Machine-learning estimates, not calculations

{"formula": "MoGe2 (001) (Pnma) grown on BaCO3 (001) (Pnma)", "xc": "ML-r2SCAN+rVV10", "remark": "this method failed a lab check: work of separation", "interface separation energy [J m-2]": 0.73}
{"formula": "Ca (001)–TiO2-ended SrTiO3 (001) (cubic perovskite type) interface", "xc": "ML-r2SCAN+rVV10", "remark": "this method failed a lab check: a work of adhesion's change between two substrates", "work of interfacial separation per unit area [J m-2]": 2.65}
{"formula": "V3B4 (001) (Immm) grown on MgAu (100) (Pm-3m)", "xc": "ML-r2SCAN+rVV10", "interface separation energy [J m-2]": 3.05}
{"formula": "Fm-3m BaO(100) on Pbca PdS2(001)", "xc": "ML-r2SCAN+rVV10", "interface separation energy [J m-2]": 0.54}
{"formula": "Sb (0001)–BeAl2O4 (101) (olivine type) interface", "xc": "ML-r2SCAN+rVV10", "remark": "this method failed a lab check: a work of adhesion's change between two substrates", "work of interfacial separation per unit area [J m-2]": 0.39}
{"formula": "CdCN2 (01-12) (R-3m) grown on NaHoS2 (10-14) (R-3m)", "xc": "ML-r2SCAN+rVV10", "interface separation energy [J m-2]": 0.52}
{"formula": "P63/mmc Nb2AlC(0001) on I41/amd Sn(101)", "xc": "ML-r2SCAN+rVV10", "interface separation energy [J m-2]": 3.38}
{"formula": "I4/mcm Cr5B3(112) on Cmcm YGe(010)", "xc": "ML-r2SCAN+rVV10", "interface separation energy [J m-2]": 3.42}
{"formula": "Hf2Ge (211) (I4/mcm) grown on FePt (101) (P4/mmm)", "xc": "ML-r2SCAN+rVV10", "interface separation energy [J m-2]": 3.62}
{"formula": "Rh (110) (Fm-3m) grown on Hf3AlN (001) (Cmcm)", "xc": "ML-r2SCAN+rVV10", "interface separation energy [J m-2]": 5.18}
{"formula": "W2C (010) (Pbcn) grown on Nb2GaC (0001) (P63/mmc)", "xc": "ML-r2SCAN+rVV10", "interface separation energy [J m-2]": 5.37}
{"formula": "Ni3Si (100) (Pm-3m) grown on CuSe2 (010) (Pnnm)", "xc": "ML-r2SCAN+rVV10", "interface separation energy [J m-2]": 2.57}
{"formula": "CsS (011) (Immm) grown on RbIO3 (11-20) (R3m)", "xc": "ML-r2SCAN+rVV10", "interface separation energy [J m-2]": 0.28}
{"formula": "Ti (0001) (P63/mmc) grown on Ni3S2 (01-12) (R32)", "xc": "ML-r2SCAN+rVV10", "interface separation energy [J m-2]": 4}
{"formula": "Al (001)–MoB2 (10−14) (rhombohedral MoB2 type) interface", "xc": "ML-r2SCAN+rVV10", "remark": "this method has passed no lab check, and failed one on pairs that react", "work of interfacial separation per unit area [J m-2]": 2.86}
{"formula": "ZrB2 (0001) (P6/mmm) grown on Hf3AlN (021) (Cmcm)", "xc": "ML-r2SCAN+rVV10", "interface separation energy [J m-2]": 6.51}
{"formula": "MoP2 (111) (Cmc21) grown on IrO2 (101) (P42/mnm)", "xc": "ML-r2SCAN+rVV10", "interface separation energy [J m-2]": 2.75}
{"formula": "BaO2 (001) (I4/mmm) grown on BeO (10-10) (P63mc)", "xc": "ML-r2SCAN+rVV10", "interface separation energy [J m-2]": 0.51}
{"formula": "P213 PtAl(111) on Pm-3m NdZn(111)", "xc": "ML-r2SCAN+rVV10", "interface separation energy [J m-2]": 3.31}
{"formula": "P63/mmc Nb4AlC3(0001) on P63mc BeO(10-10)", "xc": "ML-r2SCAN+rVV10", "remark": "this method failed a lab check: work of separation", "interface separation energy [J m-2]": 1.36}
{"formula": "TaN (10-10) (P-6m2) grown on Ga2O3 (100) (C2/m)", "xc": "ML-r2SCAN+rVV10", "remark": "this method failed a lab check: work of separation", "interface separation energy [J m-2]": 2.3}
{"formula": "Pt (111) (Fm-3m) grown on SnSe (111) (Cmcm)", "xc": "ML-r2SCAN+rVV10", "remark": "this method failed a lab check: work of separation", "interface separation energy [J m-2]": 1.87}
{"formula": "Hf5Si3 (10-10) (P63/mcm) grown on HoMg (110) (Pm-3m)", "xc": "ML-r2SCAN+rVV10", "interface separation energy [J m-2]": 2.94}
{"formula": "Ca (111)–TiSi (110) (FeB type) interface", "xc": "ML-r2SCAN+rVV10", "remark": "this method has passed no lab check, and failed one on pairs that react", "work of interfacial separation per unit area [J m-2]": 1.85}
{"formula": "ScPd3 (111) (Pm-3m) grown on PaAs (100) (Fm-3m)", "xc": "ML-r2SCAN+rVV10", "interface separation energy [J m-2]": 2.81}
{"formula": "Ta (110) (Im-3m) grown on RbCl (110) (Fm-3m)", "xc": "ML-r2SCAN+rVV10", "remark": "this method failed a lab check: work of separation", "interface separation energy [J m-2]": 0.48}
{"formula": "Sr (001)–WSi2 (110) (molybdenum disilicide type) interface", "xc": "ML-r2SCAN+rVV10", "remark": "this method has passed no lab check, and failed one on pairs that react", "work of interfacial separation per unit area [J m-2]": 1.67}
{"formula": "P-4m2 AlInP2(112) [zincblende (110)] on F-43m VFeSb(110)", "xc": "ML-r2SCAN+rVV10", "interface separation energy [J m-2]": 2.46}
{"formula": "Ca2ZnN2 (001) (I4/mmm) grown on Bi2TeO5 (100) (Aem2)", "xc": "ML-r2SCAN+rVV10", "interface separation energy [J m-2]": 0.69}
{"formula": "TaN (10-11) (P-62m) grown on HfMo2 (100) (Fd-3m)", "xc": "ML-r2SCAN+rVV10", "interface separation energy [J m-2]": 4.42}
{"formula": "Cu3Au (100) (Pm-3m) grown on TmMg (100) (Pm-3m)", "xc": "ML-r2SCAN+rVV10", "interface separation energy [J m-2]": 3.31}
{"formula": "Li2S (111) (Fm-3m) grown on Cs2Se3 (110) (Cmc21)", "xc": "ML-r2SCAN+rVV10", "interface separation energy [J m-2]": 0.27}